{"compound": "tetragonal SrRh₂GeBi", "space_group": "No. 129", "method": "ML-DFT (r2SCAN)", "elastic constant C12 [GPa]": 71}
{"compound": "trigonal Pd₉Au₂Zn", "space_group": "No. 156", "method": "ML-DFT (r2SCAN)", "elastic constant C12 [GPa]": 152}